| Formula | Symmetry | Case | Method | Remark | Result |
|---|---|---|---|---|---|
| Mg2InAsN4 | Pmn2_1 | In_Mg center | ML-r²SCAN with HSE06 band edges | further charges may be stable | transition level above valence band (+1/0) 2.84 eV |
| Ru(0001) on B-ended ScB2(11−21) (aluminium diboride structure) | - | - | ML-r²SCAN+rVV10 | this method failed a lab check | work of separation 5.08 J/m² |
| Sc8IrCu2 | C2/m | neutral Cu vacancy, Cu-rich | ML-DFT (r2SCAN) | - | defect formation energy 1.47 eV |
| PdGa2 | Cmce | (100) facet | ML-DFT (r2SCAN) | - | work function 4.45 eV |
| RbScTe4 | P-43m | (100) facet, from the bulk band edges | ML-hybrid DFT (HSE06) | - | ionization potential 4.53 eV |
| MgO-doped Al2O3 glass (14.8 mol% MgO) | - | - | ML-r²SCAN+rVV10 | a learned potential made the glass | Young's modulus 157 GPa |
| La2WO6 | P212121 | interstitial O | ML-hybrid DFT (HSE06) | further charges may be stable | transition level above valence band (+1/0) 1.42 eV |
| film of cubic YPd3(100) on cubic BaZrO3(100), coincidence cell 2 | - | - | ML-r²SCAN+rVV10 with HSE06 band edges | this method failed a lab check | electron barrier 0.81 eV |